These calculated values have been blurred a little, so none is exact.

In the case of P on C's site in C (Fd-3m), the ε(+/0) − Ev from approximate HSE06 is about 4.7 eV.
In the case of a W-for-Hf substitution neighboring a C-for-O substitution in HfZrO4 (Pc, an ordered alloy) (remark: the host may rearrange around C_O–W_Hf(+6); C_O–W_Hf(+6) may not be converged), the ε(6+/0) − Ev from approximate r²SCAN is about 1.81 eV.
The predicted ε(-/3-) − Ev for a Sr-for-Hf substitution neighboring a Ga-for-Hf substitution in HfZrO4 (Pc, an ordered alloy) (remark: the host may rearrange around Ga_Hf–Sr_Hf(-1)), using approximate r²SCAN, is 1.14 eV.
The ε(8+/6+) − Ev obtained with approximate PBE0 for a N interstitial neighboring a S-for-O substitution in monoclinic HfO2 (P2_1/c) (remark: S_O–N_i(+8) may not be converged; S_O–N_i(+6) may not be converged; S_O–N_i can rearrange into a lower defect; a level of S_O–N_i may be missing) is about 0.60 eV.
If approximate r²SCAN is used for a vacant Ga site neighboring a Sn-for-Ga substitution in monoclinic Ga2O3 (remark: Sn_Ga–v_Ga(+2) can rearrange into a lower defect; the host may rearrange around Sn_Ga–v_Ga(+2); Sn_Ga–v_Ga can rearrange into a lower defect), the resulting ε(2+/0) − Ev is about 0.3 eV.
